Surrogate-model predictions

[ML-r2SCAN+rVV10] film of Co (110) [Fm-3m] on KBiS2 (11-20) [R-3m] (remark: this method failed a lab check: work of separation): work per unit area to separate the interface into two free surfaces = 1.58 J m-2
[ML-r2SCAN+rVV10] film of FeNi3 (100) [Pm-3m] on MnGa (001) [P4/mmm]: work per unit area to separate the interface into two free surfaces = 4.82 J m-2
[ML-r2SCAN+rVV10] I-42m Cu2ZnGeS4(110) on F-43m YNiBi(110): work per unit area to separate the interface into two free surfaces = 1.42 J m-2
[ML-r2SCAN+rVV10] Fm-3m Pd(111) on I4/mcm Ir3Si(110): work per unit area to separate the interface into two free surfaces = 4.48 J m-2